| Crystal | Space group | Case | Functional | Remark | Result |
|---|---|---|---|---|---|
| Y<sub>2</sub>Cu<sub>4</sub>P<sub>5</sub> | #139 | (101) slab | ML-r²SCAN | - | surface energy per unit area 0.98 J/m^2 |
| amorphous GaSbS (atomic ratio Ga:Sb:S = 22:21:57) | - | - | ML-r²SCAN+D3 | a learned potential made the glass | energy of formation -0.45 eV per atom |
| bismuth oxytelluride (Bi<sub>2</sub>O<sub>2</sub>Te) | #166 | - | ML-r²SCAN+rVV10 | without LO-TO splitting | highest-frequency Γ mode without LO–TO splitting 402 1/cm |
| amorphous Si2N2O9 on SiGe3 | - | - | ML-r²SCAN with hybrid band edges | a learned potential made the glass; this method failed a lab check | electron injection barrier 2.76 eV |
| Bi<sub>2</sub>MoO<sub>6</sub> | #113 | - | ML-r²SCAN | - | clamped-ion dielectric permittivity ε(∞) 5.91 |
| Ni<sub>3</sub>CuGe<sub>6</sub> | #12 | - | ML-r²SCAN | - | bulk modulus B 122 GPa |
| K<sub>4</sub>Zn<sub>7</sub>Ge<sub>6</sub>Sb<sub>10</sub> | #160 | (11-20) slab | ML-r²SCAN | - | ionisation energy 4.01 eV |
| VCoSi/ZnO(10-10) stack | - | - | ML-r²SCAN with HSE06 band edges | this method failed a lab check | electron barrier height -0.08 eV |
| ScRh3Ge2 | P-3m1 | - | ML-r²SCAN | - | shear modulus of elasticity 43.5 GPa |
| HfRu<sub>2</sub>Ir<sub>2</sub>Cr<sub>3</sub> | #99 | - | ML-r²SCAN+rVV10 | - | shear modulus of elasticity 114 GPa |
| Ca<sub>2</sub>MgSnSe<sub>4</sub> | #111 | 300 K | ML-r²SCAN | - | lattice thermal conductivity κ<sub>pure</sub> of isotopically pure material 1.93 W/m-K |
| Mg<sub>2</sub>ZnNi<sub>3</sub> | #166 | (0001) slab | ML-GGA-PBEsol | - | surface energy per unit area 1.70 J/m^2 |